Machine-learning estimates, not calculations

Pd(111)/MoSi2(110) interface
functional: surrogate r²SCAN+rVV10
work of separation: 4.25 J/m²

Fe3Si(100)/Ta2B(001) interface
functional: surrogate r²SCAN+rVV10
work of separation: 5.37 J/m²

AlB2(0001)/LuMg(110) interface
functional: surrogate r²SCAN+rVV10
work of separation: 3.92 J/m²

HfIr3(110)/GdTaO4(001) interface
functional: surrogate r²SCAN+rVV10
remark: this method failed a lab check: work of separation
work of separation: 2.04 J/m²

TmIn3(111)/Ru(10-10) interface
functional: surrogate r²SCAN+rVV10
work of separation: 3.6 J/m²

hexagonal La(0001)/NiSi2(110) interface
functional: surrogate r²SCAN+rVV10
work of separation: 2.74 J/m²

VRh3(111)/Ti2AlC(0001) interface
functional: surrogate r²SCAN+rVV10
work of separation: 5.33 J/m²

Pb(111) coating on TeO2(101)
functional: surrogate r²SCAN+rVV10
remark: this method failed a lab check: a work of adhesion's change between two substrates
work of separation: 0.36 J/m²

Ni(001) coating on polar orthorhombic hafnia-type HfO2(100)
functional: surrogate r²SCAN+rVV10
remark: this method failed a lab check: a work of adhesion's change between two substrates
work of separation: 1.79 J/m²

Be(0001)/NbAu2(10-11) interface
functional: surrogate r²SCAN+rVV10
work of separation: 3.39 J/m²

Im-3m W(100) on Fm-3m Cu(111)
functional: surrogate r²SCAN+rVV10
work of separation: 4.04 J/m²

YPt3(100)/IrO2(100) interface
functional: surrogate r²SCAN+rVV10
work of separation: 3.2 J/m²

I41/amd LuVO4(110) on R-3m RbTmO2(0001)
functional: surrogate r²SCAN+rVV10
work of separation: 0.37 J/m²

Ca(100)/V3Sn(100) interface
functional: surrogate r²SCAN+rVV10
work of separation: 1.97 J/m²

F-43m SiC(100) on P-3m1 CaMg2N2(0001)
functional: surrogate r²SCAN+rVV10
work of separation: 3.25 J/m²

Pd(111) coating on MgB-terminated MgB2(10−14)
functional: surrogate r²SCAN+rVV10
remark: this method has passed no lab check, and failed one on pairs that react
work of separation: 3.62 J/m²

Ce(001) on InTaO4(−111) (wolframite structure)
functional: surrogate r²SCAN+rVV10
remark: this method failed a lab check: a work of adhesion's change between two substrates
work of separation: 2.87 J/m²

LiTl(110)/CaF2(111) interface
functional: surrogate r²SCAN+rVV10
remark: this method failed a lab check: work of separation
work of separation: 0.61 J/m²

CuZn(110) coating on Si2N2O(110)
functional: surrogate r²SCAN+rVV10
remark: this method failed its lab check
work of separation: 1.66 J/m²

CaO2(001)/BaMg2Sb2(0001) interface
functional: surrogate r²SCAN+rVV10
work of separation: 2.29 J/m²

BaNb7O9(001)/CsBr(100) interface
functional: surrogate r²SCAN+rVV10
remark: this method failed a lab check: work of separation
work of separation: 0.57 J/m²

LaGa2(10-12)/InP(100) interface
functional: surrogate r²SCAN+rVV10
remark: this method failed a lab check: work of separation
work of separation: 2.26 J/m²

monoclinic MoO2(010)/SrTl(100) interface
functional: surrogate r²SCAN+rVV10
work of separation: 2.23 J/m²

MgPd(100)/Cs2PbCl6(110) interface
functional: surrogate r²SCAN+rVV10
remark: this method failed a lab check: work of separation
work of separation: 2.03 J/m²